A fitted model's guesses for real and hypothetical materials (not first-principles results)

Calculations on the Fm-3m Pd(100)/F-43m ZnTe(100) contact with ML-r2SCAN+rVV10 with HSE06 band edges (remark: this method failed a lab check) yield a Schottky barrier Φ$_{n}$ of 1.66 eV.

Calculations on the P6$_{3}$/mmc Ti$_{3}$Al(0001)/C2/c PrNbO$_{4}$(010) contact with ML-r2SCAN+rVV10 with HSE06 band edges (remark: this method failed a lab check; 4f levels left out) yield a Schottky barrier Φ$_{n}$ of 0.75 eV.

With ML-r2SCAN+rVV10 with HSE06 band edges, we obtain for Fm-3m Al(111) on Fm-3m Mg2Ge(111) (remark: this method failed a lab check) a Schottky barrier Φ$_{n}$ of 0.13 eV.

Calculations on the Cmcm Hf$_{3}$AlN(021)/Pca2$_{1}$ ZrO$_{2}$(110) contact, fit 2 with ML-r2SCAN+rVV10 with HSE06 band edges (remark: this method failed a lab check) yield a Schottky barrier Φ$_{n}$ of 0.98 eV.

Calculations on the Cmcm LaRh(111)/R-3m Ba$_{3}$As$_{2}$O$_{8}$(01-12) contact with ML-r2SCAN+rVV10 with HSE06 band edges (remark: this method failed a lab check) yield a Schottky barrier Φ$_{n}$ of 1.29 eV.

With ML-r2SCAN+rVV10 with HSE06 band edges, we obtain for the P-3m1 SiTe$_{2}$(10-10)/P6$_{3}$/mmc Zr$_{2}$N$_{2}$S(0001) contact (remark: this method failed a lab check) a Schottky barrier Φ$_{n}$ of 0.37 eV.

Calculations on the Fm-3m Rh(111)/I4/mmm XeF$_{2}$(101) contact with ML-r2SCAN+rVV10 with HSE06 band edges (remark: this method failed a lab check) yield a Schottky barrier Φ$_{n}$ of 1.43 eV.

Calculations on the I4/m Nb$_{5}$Se$_{4}$(110)/C2/m MgMoO$_{4}$(110) contact with ML-r2SCAN+rVV10 with HSE06 band edges (remark: this method failed a lab check) yield a Schottky barrier Φ$_{n}$ of 0.81 eV.